Crystal & Method & Remark & Electron barrier [eV] \\
\hline
1L Sb₂Te₃ on a NbSe₂ electrode & ML-r2SCAN+rVV10 with HSE06 band edges & this method failed a lab check & 0.55 \\
1L MoS₂ on a graphite electrode & ML-r2SCAN+rVV10 with HSE06 band edges & this method failed a lab check & 0.37 \\